# ML estimates (not calculations)

FeMn3C (Cmcm)
functional: ML-r2SCAN
compression modulus: 122 GPa

As2SeS2 (Cmc2_1)
functional: ML-r2SCAN+rVV10
effective mass of holes: 0.79 m₀

ordered Cd0.5Zn0.5Te (Cm), Dy_Cd center
functional: ML-HSE06
remark: further charges may be stable; 4f levels left out
(0/+1) charge transition level above the VBM: 1.80 eV

non-crystalline Te0.64Si0.29Y0.07Ox
functional: ML-r2SCAN+rVV10
remark: a learned potential made the glass
Young's modulus: 51.3 GPa

1L WSe2/Re(10-10)
functional: ML-r2SCAN+rVV10
unrelaxed work of separation W_sep: 1.28 J/m²

Cu4MgP3 (P4/mmm)
functional: ML-r2SCAN
compression modulus: 115 GPa

BeTe(110) (F-43m) covered by Pb(111) (Fm-3m)
functional: ML-r2SCAN+rVV10 with HSE06 band edges
remark: this method failed a lab check
n-type Schottky barrier: 1.35 eV

RbO(011) (Immm)/AlGaAs2(001) (P-4m2) [zincblende (100)] heterojunction
functional: ML-r2SCAN+rVV10 with HSE06 band edges
valence band offset (RbO relative to AlGaAs2): 0.07 eV

Ti6SC2 (Pnnm)
functional: ML-PBEsol
electron-phonon resistivity at 300 K: 77 μΩ-cm

VSi2(0001)/Cu(111) interface
functional: ML-r2SCAN+rVV10
remark: this method failed a lab check
work of separation (WoS): 3.32 J/m²

CsDy2Cu3S5 (Cmcm)
functional: ML-r2SCAN
electronic contribution to the dielectric constant: 6.93

Rh3Zn3V2MnZr2Hf (P2/m)
functional: ML-r2SCAN
ωp: 2.27 eV

Au3Zn on GaN(10-10)
functional: ML-r2SCAN
areal energy density of the interface: 1.14 J/m²

R-3m Bi(01-12) on Ia-3 La2O3(110)
functional: ML-r2SCAN+rVV10 with HSE06 band edges
remark: this method failed a lab check
n-type Schottky barrier: 2.28 eV

IrRu7Se16 (Immm), V_Se migration, path: the easiest
functional: ML-r2SCAN on a learned potential's paths
migration barrier Em: 1.67 eV

ZnRh2O4(111) (Fd-3m)/GeS(100) (Pnma) heterojunction, lattice match 2
functional: ML-r2SCAN+rVV10 with HSE06 band edges
valence band offset (ZnRh2O4 relative to GeS): -0.70 eV